Estimated by a model fitted to DFT

According to estimated r2SCAN+rVV10, the tetragonal Sn(100)/tetragonal Ti₄O₅(101) interface has a work of separation per unit area of 2.28 J/m².
At the estimated r2SCAN+rVV10 level, the hexagonal LaCu₂(101̄1)/cubic NiMnSb(100) interface shows a work of separation per unit area of 2.63 J/m².
According to estimated r2SCAN+rVV10, the hexagonal Hf(0001)/orthorhombic ScGe(001) interface has a work of separation per unit area of 2.81 J/m².
At the estimated r2SCAN+rVV10 level, Fd-3m Si(110) on F-43m Li2AgSb(110) shows a work of separation per unit area of 1.51 J/m².
According to estimated r2SCAN+rVV10, the trigonal AgScSe₂(101̄2)/tetragonal KAgO(101) interface has a work of separation per unit area of 0.39 J/m².
According to estimated r2SCAN+rVV10, Pm-3m VRh3(100) on Immm V3B4(001) has a work of separation per unit area of 5.07 J/m².
According to estimated r2SCAN+rVV10, the orthorhombic Cr₃C₂(001)/t-HfO₂(001) interface (remark: this method failed a lab check: work of separation) has a work of separation per unit area of 2.04 J/m².
At the estimated r2SCAN+rVV10 level, the monoclinic Ga₂O₃(100)/orthorhombic SrZrO₃(010) interface shows a work of separation per unit area of 1.83 J/m².
At the estimated r2SCAN+rVV10 level, I4/mmm TiAl3(112) on P63/mmc La(0001) shows a work of separation per unit area of 2.17 J/m².
At the estimated r2SCAN+rVV10 level, the tetragonal Zr₉S₂(001)/CsCl-type TiRe(100) interface shows a work of separation per unit area of 5.78 J/m².
According to estimated r2SCAN+rVV10, the α-cristobalite-type SiO₂(111)/Cu(001) interface (remark: this method failed a lab check: a work of adhesion's change between two substrates) has an interface separation energy of 0.82 J/m².
According to estimated r2SCAN+rVV10, the monoclinic HfTe₃(001)/orthorhombic OsP₂(010) interface (remark: this method failed a lab check: work of separation) has a work of separation per unit area of 0.68 J/m².
At the estimated r2SCAN+rVV10 level, the chalcopyrite AgGaTe₂(101)/half-Heusler TmNiSb(110) interface shows a work of separation per unit area of 1.32 J/m².
At the estimated r2SCAN+rVV10 level, F-43m GaAs(100) on Pnma LaAsTe(001) shows a work of separation per unit area of 0.87 J/m².
At the estimated r2SCAN+rVV10 level, the face-centered cubic Rh(100)/cubic Laves phase MgCu₂(110) interface shows a work of separation per unit area of 3.94 J/m².
According to estimated r2SCAN+rVV10, the tetragonal Cr₅B₃(001)/hexagonal Re(101̄0) interface has a work of separation per unit area of 6.21 J/m².
According to estimated r2SCAN+rVV10, the 3C-Ag(100)/tetragonal HgI₂(001) interface (remark: this method failed a lab check: work of separation) has a work of separation per unit area of 0.49 J/m².
According to estimated r2SCAN+rVV10, the orthorhombic Ru₄Si₃(001)/tetragonal BaO₂(001) interface (remark: this method failed a lab check: work of separation) has a work of separation per unit area of 1.71 J/m².
At the estimated r2SCAN+rVV10 level, the cubic LuRh₂(111)/β-Ta₂N(0001) interface shows a work of separation per unit area of 6.08 J/m².
According to estimated r2SCAN+rVV10, the half-Heusler YPtSb(110)/tetragonal ZnSnP₂(110) interface has a work of separation per unit area of 1.39 J/m².
According to estimated r2SCAN+rVV10, the body-centered cubic W(100)/face-centered cubic Pt(111) interface has a work of separation per unit area of 5.85 J/m².
According to estimated r2SCAN+rVV10, the hexagonal YSi₂(112̄0)/cubic antiperovskite Ca₃PN(100) interface (remark: this method failed a lab check: work of separation) has a work of separation per unit area of 1.35 J/m².
According to estimated r2SCAN+rVV10, the cubic ThN(100)/tetragonal SnO₂(100) interface (remark: this method failed a lab check: work of separation) has a work of separation per unit area of 3.8 J/m².
At the estimated r2SCAN+rVV10 level, Immm Ti3B4(001) on Pm-3m TiRe(100) shows a work of separation per unit area of 8.04 J/m².